Surrogate-model predictions

formula, space group, system, method, remark, result
tetragonal GeO₂, -, As–Sc defect pair (As(Ge)–Sc(Ge)), ML-hybrid DFT (HSE06), -, "binding energy of the complex (As(Ge)• + Sc(Ge)× → (As(Ge)–Sc(Ge))•, positive = bound) 0.36 eV"
α-CaF₂, -, As–Si defect pair (As(Ca)–Si(Ca)), ML-predicted hybrid DFT (HSE06), shallow levels aren't counted, (1−/3−) defect level below the bottom of the conduction band 1.53 eV
GaN, -, Cl–Nb defect pair (Cl(N)–Nb(Ga)), ML-predicted hybrid DFT (HSE06), -, "binding energy of the complex (neutral pair from neutral constituents, positive = bound) 0.63 eV"
SiC, P6₃mc, "V(C)-mediated Zr(C) diffusion, 4H, 1- charge state", ML-predicted DFT (r2SCAN), -, migration barrier 5.1 eV